Estimates for ideal, clean interfaces

Q: What does ML-estimated r²SCAN+rVV10 give for Fm-3m LaS(100) on Pnma NiSi(011)?
A: The W_sep is 1.9 J/m².

Q: What does ML-estimated r²SCAN+rVV10 give for Pm-3m PdCu3(111) on Pm-3m TbHg(111)?
A: The W_sep is 2.8 J/m².

Task: estimate the ML-estimated r²SCAN+rVV10 result for Cmcm ScSi(111) on C2/m CuAl(11-2).
Answer: W_sep 2.5 J/m²

Task: estimate the ML-estimated r²SCAN+rVV10 result for a Hf(0001) coating on ZrO₂(001) (tetragonal zirconia type) (remark: this method failed a lab check: a work of adhesion's change between two substrates).
Answer: W_sep 2.6 J/m²

Q: What does ML-estimated r²SCAN+rVV10 give for a C2/m TaAs₂(101̄)/Pm3̄m ScRh₃(100) junction?
A: The W_sep is 3.5 J/m².

Q: What does ML-estimated r²SCAN+rVV10 give for a Fm3̄m Na₂Se(111)/Cmc2₁ BaMgF₄(010) junction?
A: The W_sep is 0.5 J/m².

Task: estimate the ML-estimated r²SCAN+rVV10 result for a Fm3̄m K₂PdCl₆(111)/F4̄3m BAs(111)B junction.
Answer: W_sep 1.2 J/m²

Task: estimate the ML-estimated r²SCAN+rVV10 result for a P6/mmm HfB₂(0001)/Fm3̄m Pt(111) junction.
Answer: W_sep 6.2 J/m²